Surrogate-model predictions for possibly hypothetical materials.

## Cs3AsO3F2 (P-1)
ML-r²SCAN shifted to the HSE06 gap results
real part of the complex refractive index at 589 nm: 1.60

## Ba3Zn4 (Immm, #71)
ML-r2SCAN results
average volume per atom: 32.8 Å^3/atom

## In3CrS6 (R3, #146), at 300 K
ML-r2SCAN results
phonon thermal diffusivity Dph: 1.96 mm²/s

## Bi2ZnO4 (C2/m, #12), neutral V_{O}
ML-HSE06 results
change in net spin moment caused by a single vacancy: 0.000 μB

## ordered BaLi4As0.5P1.5 (C2/c, #15), Ba_{Li}, in the growth that favours it most
ML-r²SCAN with HSE06 band edges results
remark: further charges may be stable
E_f(q = +1, EF = E_VBM): 0.48 eV

## LiCrSeO (R3m, #160)
ML-r2SCAN results
μ0M: 0.465 T

## I4_1/amd TiO2(101)/R-3m Sr3V2O8(0001) interface
ML-r²SCAN+rVV10 with HSE06 band edges results
barrier height for electrons going from the substrate to the film: -3.53 eV

## GeTe2Se4 (R3m)
ML-r²SCAN+rVV10 results
mean sound velocity vm: 1.78 km/s